Calculated results with some random noise added

| Crystal | Symmetry | Case | Method | Remark | Result |
|---|---|---|---|---|---|
| alpha-Al<sub>2</sub>O<sub>3</sub> | R-3c | Zr–C complex (Zr<sub>Al</sub>–C<sub>O</sub>) | approximate HSE06 | - | binding energy E<sub>b</sub> ((C<sub>O</sub>–Zr<sub>Al</sub>)<sup>2+</sup> formed from C<sub>O</sub><sup>+</sup> + Zr<sub>Al</sub><sup>+</sup>, positive if bound) -0.07 eV |
| InGaZnO<sub>4</sub> | P2/m | Mg–Hf complex (Mg<sub>Zn</sub>–Hf<sub>In</sub>), ordered alloy | approximate HSE06 | - | binding energy E<sub>b</sub> ((Hf<sub>In</sub>–Mg<sub>Zn</sub>)<sup>+</sup> formed from Hf<sub>In</sub><sup>+</sup> + Mg<sub>Zn</sub><sup>0</sup>, positive if bound) 0.05 eV |
| bixbyite In2O3 | Ia-3 | Sn on In's site next to Zn on In's site | approximate HSE06 | - | binding energy E<sub>b</sub> (neutral defects, positive if bound) 2.68 eV |
| rhombohedral LaAlO3 | R-3c | Hf on Al's site next to Mg on Al's site | approximate HSE06 | - | binding energy E<sub>b</sub> ((Hf<sub>Al</sub>–Mg<sub>Al</sub>)<sup>0</sup> formed from Hf<sub>Al</sub><sup>+</sup> + Mg<sub>Al</sub><sup>-</sup>, positive if bound) 0.12 eV |
| B4 ZnO | - | Ga–Ga complex (Ga<sub>Zn</sub>–Ga<sub>Zn</sub>) | approximate HSE06 | - | binding energy E<sub>b</sub> (Fermi energy at the conduction band edge, positive if bound) -0.66 eV |
| m-HfO<sub>2</sub> | - | Si–Nb complex (Si<sub>Hf</sub>–Nb<sub>Hf</sub>) | approximate HSE06 | some electrons of Si_Hf(-2) may be the host's own | binding energy E<sub>b</sub> ((Nb<sub>Hf</sub>–Si<sub>Hf</sub>)<sup>3-</sup> formed from Nb<sub>Hf</sub><sup>-</sup> + Si<sub>Hf</sub><sup>2-</sup>, positive if bound) -0.26 eV |
| 2H-WSe<sub>2</sub> | - | Nb–N complex (Nb<sub>W</sub>–N<sub>Se</sub>) | approximate HSE06 | - | binding energy E<sub>b</sub> (neutral defects, positive if bound) 0.94 eV |
| diamond cubic Si | Fd-3m | C–Zn complex (C<sub>i</sub>–Zn<sub>Si</sub>) | approximate HSE06 | Zn_Si–C_i(0) can rearrange into a lower defect; Zn_Si–C_i(0) has rearranged away from the named sites; the host may rearrange around Zn_Si–C_i(0); Zn_Si–C_i can rearrange into a lower defect | binding energy E<sub>b</sub> (neutral defects, positive if bound) 1.4 eV |
| C-type Y<sub>2</sub>O<sub>3</sub> | - | H–Zr complex (H<sub>i</sub>–Zr<sub>Y</sub>) | approximate HSE06 | - | binding energy E<sub>b</sub> (neutral defects, positive if bound) 3.92 eV |
| monoclinic ZrO<sub>2</sub> | P2<sub>1</sub>/c | Si–Al complex (Si<sub>Zr</sub>–Al<sub>Zr</sub>) | approximate HSE06 | the host may rearrange around Al_Zr–Si_Zr(+2); the host may rearrange around Al_Zr(+1) | binding energy E<sub>b</sub> ((Al<sub>Zr</sub>–Si<sub>Zr</sub>)<sup>2+</sup> formed from Al<sub>Zr</sub><sup>+</sup> + Si<sub>Zr</sub><sup>+</sup>, positive if bound) 0.55 eV |
| wurtzite GaN | - | Sc–Ca complex (Sc<sub>Ga</sub>–Ca<sub>Ga</sub>) | approximate HSE06 | - | binding energy E<sub>b</sub> ((Ca<sub>Ga</sub>–Sc<sub>Ga</sub>)<sup>0</sup> formed from Ca<sub>Ga</sub><sup>0</sup> + Sc<sub>Ga</sub><sup>0</sup>, positive if bound) -0.21 eV |
| wurtzite AlN | P63mc | Ca on Al's site next to a vacancy of Al | approximate HSE06 | the host may rearrange around Ca_Al–v_Al(0); Ca_Al–v_Al can rearrange into a lower defect; v_Al can rearrange into a lower defect | binding energy E<sub>b</sub> (neutral defects, positive if bound) 1.48 eV |